* LiSrFeF$_6$ [P2$_1$2$_1$2$_1$, No. 19], (112) face: ML-PBEsol surface energy σ 0.44 J m⁻²
* CaZnVO$_4$F [C2/c, No. 15]: ML-r²SCAN (remark: without LO-TO splitting) highest optical phonon frequency at Γ 901 cm^-1
* PdTe deposited on diamond(100): ML-r2SCAN with HSE06 band edges (remark: this method failed a lab check) n-type Schottky barrier 4.23 eV
* crystalline Ti$_3$ZrN$_4$/a-HfSiO$_4$ stack: ML-r²SCAN (remark: a learned potential made the glass) work per unit area to separate the interface without relaxation 1.14 J m⁻²
* MgIn deposited on diamond(110): ML-r²SCAN specific interface energy γ$_i$ 3.82 J m⁻²
* Ba$_3$Zr$_2$N$_6$ [I4/mmm, No. 139]: ML-r²SCAN modulus of rigidity 42.3 GPa
* Sc$_2$Te [Pnma, No. 62]: ML-HSE06 estimated bandgap 0.00 eV
* Ca$_2$In$_3$Ga$_5$ [P$\bar{4}$m2, No. 115]: ML-r²SCAN formation enthalpy -0.33 eV/atom